Surrogate-model predictions (not calculations)

| Compound | Space group | System | Theory | Remark | Result |
|---|---|---|---|---|---|
| orthorhombic Y₂SnMoO₈ (yttrium tin molybdenum oxide) | Cmmm | - | ML-r²SCAN | - | effective mass of holes 2.23 m_0 |
| rhombohedral Cu₃Nb₇O₁₉ (copper niobium oxide) | R3̄c | - | ML-HSE | - | predicted E_gap 2.02 eV |
| ThZr3S8 | P-3m1 | Nb on Th's site | ML-r2SCAN+rVV10 with HSE06 band edges | further charges may be stable | (+/0) CTL above the VBM 1.15 eV |
| tetragonal Pb₇SnFe₃Zr₂₁O₄ | P4mm | - | ML-r²SCAN | - | heat of formation -0.83 eV/atom |
| triclinic Rb₄Co₂W₂N₇ (rubidium cobalt tungsten nitride) | P1̄ | (011̄) face | ML-r²SCAN | - | surface energy per unit area 0.35 J/m^2 |
| hexagonal Pd₂Ta₅N₄ (palladium tantalum nitride) | P6₃/mmc | - | ML-r²SCAN | - | heat of formation -0.98 eV/atom |
| Fe2Ni8Si | P1 | (11-1) surface | ML-r²SCAN | - | work function φ 4.71 eV |
| MgB12H12 | P-1 | - | ML-HSE | - | predicted E_gap 6.02 eV |
| ML Bi₂Te₃ in contact with ZrTe₂ | - | - | ML-r2SCAN+rVV10 | - | Wad (unrelaxed) 0.25 J/m^2 |
| La2RhGe | Amm2 | - | ML-r²SCAN | - | plasma energy ħω_p 2.85 eV |
| Na₂PtO₂(001)/BaF₂(111) heterostructure, fit 2 | - | - | ML-r2SCAN+rVV10 with HSE06 band edges | - | valence-band offset (Na₂PtO₂ minus BaF₂) 5.22 eV |
| triclinic Ag₂RbKTeSe | P1̄ | - | ML-r2SCAN+rVV10 | - | effective mass of holes 0.67 m_0 |
| chalcopyrite AlLiTe₂ | - | substitutional Mg impurity at the Al site, defect formation energy minimized over growth conditions | ML-r2SCAN+rVV10 with HSE06 band edges | further charges may be stable | formation energy with the Fermi level at midgap 0.04 eV |
| B-terminated MoB₂(0001) (rhombohedral MoB₂ structure) covered by Cr(110) | - | - | ML-r2SCAN+rVV10 | this method failed a lab check | work of separation (WoS) 4.83 J/m^2 |
| tetragonal Hf₂Sb (hafnium antimonide) | I4/mmm | (112) face | ML-r²SCAN | - | surface energy per unit area 1.30 J/m^2 |
| monoclinic Hf₂SiO₆ | C2/c | - | ML-r²SCAN | - | electronic contribution to the dielectric constant 3.88 |
| Pd(100) on an InGaN₂(010) [wurtzite (10-10)] substrate | - | - | ML-r2SCAN+rVV10 with HSE06 band edges | this method failed a lab check | n-type Schottky barrier height 0.46 eV |
| Pd(111) on a ZnRh₂O₄(100) substrate | - | - | ML-r2SCAN+rVV10 with HSE06 band edges | this method failed a lab check | n-type Schottky barrier height 1.62 eV |
| HfRhSi | P-62m | (11-21) surface | ML-RPBE | - | DFT-RPBE HCOO adsorption energy -2.59 eV |
| hexagonal TaSe₂ (tantalum selenide) | P6₃/mmc | Va_Se migration, ion charge: -2, path: the easiest | ML-r2SCAN+rVV10 on a learned potential's paths | - | migration barrier Em 1.44 eV |
| PdS₂(001)/InAs(110) junction | - | - | ML-r2SCAN+rVV10 | this method failed a lab check | work of interfacial separation 0.32 J/m^2 |
| trigonal Sn₂Fe₅Al₇Ta₄Dy | P3m1 | - | ML-r²SCAN | - | shear elastic modulus 95 GPa |
| triclinic NbTi₂La₂KO₁₀ | P1 | - | ML-r²SCAN | - | bulk modulus B0 100 GPa |
| GaSb/In0.6875Al0.3125As0.6875Sb0.3125 on Al0.9375Ga0.0625As(001) | - | - | ML-HSE06+SOC | this method failed a lab check | valence-band offset (GaSb minus In₀.₆₈₇₅Al₀.₃₁₂₅As₀.₆₈₇₅Sb₀.₃₁₂₅) 0.57 eV |